Estimates, from a fitted model

For each compound: ML-estimated band gap [eV]; ML-estimated rigidity modulus [GPa]; ML-estimated Young's modulus [GPa]; ML-estimated melting point [K]
LiTi2BiO6 (P4mm): 3.37 53 135 1400
ZnTe$_{0.9}$S$_{0.1}$: 2.20 24 64 1500
Tl$_{2}$SrBeSnS$_{5}$: 2.20 18 45.7 1100
Sr$_{3}$Ag$_{2}$Sn$_{2}$O$_{8}$ (strontium silver tin oxide): 3.09 43 113 1700
RbAlSe$_{2}$ (rubidium aluminum selenide): 3.53 9 22.2 1100
cubic Mg$_{0.1}$Ni$_{0.9}$O (magnesium nickel oxide) (Fm-3m): 3.88 90 235 2100
Ge$_{5}$S$_{4}$Se$_{0.97}$Te$_{0.03}$: 1.44 21 51 850
Rb$_{2}$Mo$_{3}$Se$_{2.92}$Te$_{0.08}$O$_{16}$: 3.11 20 53 910
PSeF: 2.94 7.9 19.7 440
CdLaI$_{0.08}$Cl$_{0.92}$O$_{2}$: 3.84 33 87 1600
CsH$_{4}$C$_{4}$SeO$_{6}$F$_{3}$: 3.84 6.6 16.9 420
cubic In$_{1.98}$Mo$_{0.02}$O$_{3}$ (indium molybdenum oxide) (Ia-3): 3.05 64 172 2100
hexagonal Ca$_{0.05}$Zn$_{0.95}$O (calcium zinc oxide) (P6$_{3}$mc): 3.30 40 106 2000
GeSe$_{0.96}$S$_{0.04}$: 1.20 20 46.6 860
Cd$_{0.8}$Co$_{0.2}$Mn$_{7}$O$_{12}$ (cadmium cobalt manganese oxide): 1.43 64 166 1700
Ba$_{6}$CdSi$_{2}$Se$_{17}$Sb$_{4}$: 1.57 16 41.2 1100
Sr$_{4}$InAgSe$_{6}$ (strontium indium silver selenide): 2.21 23 60 1500
BaNb$_{2}$In$_{2}$O$_{9}$ (barium niobium indium oxide): 3.63 61 160 1800
KTeH$_{6}$C$_{2}$Br$_{3}$: 2.65 4.5 11.7 430
TmI3O9: 4.13 23 58 870
Sb1.77Au1.23O2: 1.53 27 70 970
RbAs$_{0.95}$P$_{0.05}$F$_{6}$: 7.46 6.3 14.6 490
Al$_{0.09}$In$_{0.91}$N (aluminum indium nitride): 1.25 62 155 1700
Cu$_{2}$Se$_{3}$O$_{8}$: 2.89 21 53 800